Surrogate-model predictions

- copper diselenide (101) with a holmium monosulfide (100) overlayer: ML-estimated r²SCAN+rVV10 work of separation W$_{sep}$ 1.57 J/m2
- iridium oxide (110) with a molybdenum (110) overlayer: ML-estimated r²SCAN+rVV10 work of separation W$_{sep}$ 4.37 J/m2
- calcium hydride (001) with a Pt$_2$Te$_3$ (0001) overlayer: ML-estimated r²SCAN+rVV10 (remark: this method failed a lab check: work of separation) work of separation W$_{sep}$ 0.35 J/m2
- thallium (0001) coating on tugarinovite-structured molybdenum dioxide (010): ML-estimated r²SCAN+rVV10 (remark: this method has passed no lab check, and failed one on pairs that react) work of separation W$_{sep}$ 0.66 J/m2
- bismuth oxyselenide (101) with a hafnium diboride (11-20) overlayer: ML-estimated r²SCAN+rVV10 (remark: this method failed a lab check: work of separation) work of separation W$_{sep}$ 1.49 J/m2
- technetium (0001) with a titanium disilicide (001) (Fddd) overlayer: ML-estimated r²SCAN+rVV10 work of separation W$_{sep}$ 5.23 J/m2
- Nb$_3$B$_2$ (110) with a Ru$_2$Si (010) overlayer: ML-estimated r²SCAN+rVV10 work of separation W$_{sep}$ 5.13 J/m2
- Sr$_3$SnO (100) with a platinum (111) overlayer: ML-estimated r²SCAN+rVV10 work of separation W$_{sep}$ 2.73 J/m2
- zinc (0001) with a vanadium nitride (100) overlayer: ML-estimated r²SCAN+rVV10 work of separation W$_{sep}$ 1.11 J/m2
- platinum manganese (101) with a nickel (100) overlayer: ML-estimated r²SCAN+rVV10 work of separation W$_{sep}$ 4.11 J/m2
- cobalt (0001) coating on indium oxide (0001) (corundum type): ML-estimated r²SCAN+rVV10 (remark: this method failed a lab check: a work of adhesion's change between two substrates) work of separation W$_{sep}$ 1.34 J/m2
- gallium (010) coating on hafnium oxide (001) (tetragonal zirconia type): ML-estimated r²SCAN+rVV10 (remark: this method failed a lab check: a work of adhesion's change between two substrates) work of separation W$_{sep}$ 0.9 J/m2
- P63/mmc GaS(0001) on R-3m KHoS2(10-11): ML-estimated r²SCAN+rVV10 work of separation W$_{sep}$ 0.18 J/m2
- P63/mmc Hf(10-11) on I41/amd YPO4(110): ML-estimated r²SCAN+rVV10 (remark: this method failed a lab check: work of separation) work of separation W$_{sep}$ 1.6 J/m2
- monoclinic bismuth vanadate (010) with a tetragonal hafnium oxide (001) overlayer: ML-estimated r²SCAN+rVV10 work of separation W$_{sep}$ 2.16 J/m2
- P63/mmc BaNiO3(10-10) on F-43m SiC(110): ML-estimated r²SCAN+rVV10 work of separation W$_{sep}$ 0.45 J/m2
- cubic lanthanum (111) with a neodymium monotelluride (100) overlayer: ML-estimated r²SCAN+rVV10 work of separation W$_{sep}$ 1.31 J/m2
- iron (110) coating on FeSi-structured cobalt monosilicide (001): ML-estimated r²SCAN+rVV10 (remark: this method has passed no lab check, and failed one on pairs that react) work of separation W$_{sep}$ 3.75 J/m2
- dicalcium stannide (001) with a RbLaO$_2$ (10-14) overlayer: ML-estimated r²SCAN+rVV10 work of separation W$_{sep}$ 0.67 J/m2
- P6/mmm ScB2(0001) on R-3m PdCoO2(0001): ML-estimated r²SCAN+rVV10 work of separation W$_{sep}$ 6.6 J/m2
- MgBe$_2$N$_2$ (0001) with a niobium (111) overlayer: ML-estimated r²SCAN+rVV10 (remark: this method failed a lab check: work of separation) work of separation W$_{sep}$ 1.89 J/m2
- chrome carbide (001) with a Zr$_5$Ge$_3$ (10-10) overlayer: ML-estimated r²SCAN+rVV10 work of separation W$_{sep}$ 4.07 J/m2
- boron (10-11) with a gold (111) overlayer: ML-estimated r²SCAN+rVV10 (remark: this method failed a lab check: work of separation) work of separation W$_{sep}$ 2.75 J/m2
- tetragonal zirconia (101) with a germanium monosulfide (100) overlayer: ML-estimated r²SCAN+rVV10 work of separation W$_{sep}$ 0.55 J/m2
- AlGaN$_2$ (100) [wurtzite (11-20)] with a Pt$_3$Ge (101) overlayer: ML-estimated r²SCAN+rVV10 (remark: this method failed a lab check: work of separation) work of separation W$_{sep}$ 2.44 J/m2
- P4/nmm BaHfN2(001) on R-3 BaSnF6(11-20): ML-estimated r²SCAN+rVV10 work of separation W$_{sep}$ 0.61 J/m2
- Ba$_4$Ta$_2$O$_9$ (0001) with a Nb$_2$AlC (0001) overlayer: ML-estimated r²SCAN+rVV10 (remark: this method failed a lab check: work of separation) work of separation W$_{sep}$ 0.65 J/m2
- Pmmn RuB2(110) on P63/mcm Zr5Al3C(10-10): ML-estimated r²SCAN+rVV10 work of separation W$_{sep}$ 4.1 J/m2
- sodium chloride (110) with a NbRu (101) overlayer: ML-estimated r²SCAN+rVV10 (remark: this method failed a lab check: work of separation) work of separation W$_{sep}$ 0.76 J/m2
- Bi$_2$TeO$_6$ (010) with a Zr$_5$Al$_3$C (10-10) overlayer: ML-estimated r²SCAN+rVV10 (remark: this method failed a lab check: work of separation) work of separation W$_{sep}$ 4.73 J/m2
- magnesium tungstate (010) with a bismuth dioxide (11-1) overlayer: ML-estimated r²SCAN+rVV10 work of separation W$_{sep}$ 0.54 J/m2
- CuAu$_3$ (111) with a nickel ditelluride (0001) overlayer: ML-estimated r²SCAN+rVV10 work of separation W$_{sep}$ 1.18 J/m2